Formula	Space group	Theory	Result
SrZnInGa2 (010) surface	Imm2	ML-r²SCAN+rVV10	surface formation energy 0.99 J m⁻²
LaMo2O7F	P2/c	ML-r2SCAN	estimated band gap 3.63 eV